Predictions of a model fitted to DFT for possibly hypothetical materials (not first-principles results)

Task: estimate the ML-r2SCAN+rVV10 result for the (110) surface of GeIrS4 in C2/m.
Answer: surface energy σ 0.46 J m⁻²

Q: What does ML-r2SCAN+rVV10 give for the (100) surface of IrZnCa2O6 in C2/m?
A: The surface energy σ is 1.38 J m⁻².

Task: estimate the ML-r2SCAN+D4 result for the (20-21) surface of Y4NiAg3As8 in P3121.
Answer: surface energy σ 0.95 J m⁻²

Q: What does ML-DFT-r2SCAN give for the (100) surface of Pd5Ru6Mn in Cmmm?
A: The surface energy σ is 2.09 J m⁻².